Machine-learning estimates, not calculations

crystal; method; remark; work of separation [J m-2]
Pm-3m Sc3InN(110) on P-43m Cu3NbS4(110); surrogate r2SCAN+rVV10; this method failed a lab check: work of separation; 1.93
P63/mmc Be(10-10) on Pnnm Pd2B(010); surrogate r2SCAN+rVV10; -; 2.89
Fm3̄m Ir(111) on top of Pbam Y₄C₅(010); surrogate r2SCAN+rVV10; -; 3.98
Tl(0001)/Pd-terminated PdCoO₂(0001) interface; surrogate r2SCAN+rVV10; this method has passed no lab check, and failed one on pairs that react; 2.91